film of trigonal CaSb2O6 (11-20) on trigonal PtS2 (0001) by ML-r2SCAN+rVV10 -> shortest distance across the interface 2.70 angstrom
film of CaFe2O4-type SrY2O4 (100) on cubic Ag2O (100) by ML-r2SCAN+rVV10 -> shortest distance across the interface 2.14 angstrom
film of fcc Al (111) on rhombohedral CaCN2 (01-12) by ML-r2SCAN+rVV10 -> shortest distance across the interface 2.06 angstrom
film of rock-salt NiO (100) on orthorhombic BaPbO3 (121), fit 2 by ML-r2SCAN+rVV10 -> shortest distance across the interface 1.95 angstrom
Fd-3m PrMg2(110) on Im-3m W(110) by ML-r2SCAN+rVV10 -> shortest distance across the interface 2.75 angstrom
film of trigonal CaZn2P2 (0001) on rhombohedral KLaO2 (10-14) by ML-r2SCAN+rVV10 -> shortest distance across the interface 1.99 angstrom
film of tetragonal TaO2 (110) on cubic BP (111)B by ML-r2SCAN+rVV10 -> shortest distance across the interface 1.43 angstrom
film of tetragonal ZrO2 (100) on pyrochlore La2Zr2O7 (110) by ML-r2SCAN+rVV10 -> shortest distance across the interface 2.04 angstrom
film of perovskite YScO3 (110) on antifluorite Na2Te (110) by ML-r2SCAN+rVV10 -> shortest distance across the interface 2.23 angstrom
film of cubic Pd13Te3 (100) on orthorhombic Bi2TeO6 (110) by ML-r2SCAN+rVV10 -> shortest distance across the interface 2.09 angstrom
film of orthorhombic Ag3Sn (100) on TiSi2 (010) (Fddd), fit 2 by ML-r2SCAN+rVV10 -> shortest distance across the interface 2.53 angstrom
film of InSe (0001) (P-6m2) on cubic Fe (110) by ML-r2SCAN+rVV10 -> shortest distance across the interface 2.37 angstrom
R-3c Ti2O3(0001) on P4/mmm TiAl(101) by ML-r2SCAN+rVV10 -> shortest distance across the interface 2.16 angstrom
Fm-3m ScSe(100) on Pnma La2TiO5(001) by ML-r2SCAN+rVV10 -> shortest distance across the interface 1.98 angstrom
film of zircon-type ZrSiO4 (110) on trigonal Nd2O2Se (01-11), fit 2 by ML-r2SCAN+rVV10 -> shortest distance across the interface 1.99 angstrom
film of monoclinic As2Se3 (010) on tetragonal AgGaSe2 (110) by ML-r2SCAN+rVV10 -> shortest distance across the interface 2.87 angstrom
film of rhombohedral Bi2Te3 (0001) on cubic GeTe (110) by ML-r2SCAN+rVV10 -> shortest distance across the interface 3.47 angstrom
film of cubic LuPd (100) on hexagonal MoTe2 (0001) by ML-r2SCAN+rVV10 -> shortest distance across the interface 2.89 angstrom
Fm-3m MgO(100) on I-42m Cu2ZnGeS4(001) by ML-r2SCAN+rVV10 -> shortest distance across the interface 2.03 angstrom
film of cubic SiGe (110) on TiO2 (112) (I4_1/amd) by ML-r2SCAN+rVV10 -> shortest distance across the interface 1.67 angstrom
film of tetragonal AgGaSe2 (101) on trigonal MgBe2N2 (10-11) by ML-r2SCAN+rVV10 -> shortest distance across the interface 2.01 angstrom
film of trigonal Mg3Nb6O11 (0001) on monoclinic NiPS3 (001) by ML-r2SCAN+rVV10 -> shortest distance across the interface 2.50 angstrom
film of β′-TaRu (101) on tetragonal ZrS (001) by ML-r2SCAN+rVV10 -> shortest distance across the interface 2.44 angstrom
Pm-3m LaMg(100) on I-42d CuPN2(110) by ML-r2SCAN+rVV10 -> shortest distance across the interface 2.26 angstrom